Estimated by a model fitted to DFT

ML-estimated r2SCAN+rVV10 gives the Pd(111)/thortveitite-type Y2Si2O7(111) interface (remark: this method failed a lab check: a work of adhesion's change between two substrates) a work of separation of 0.94 J/m².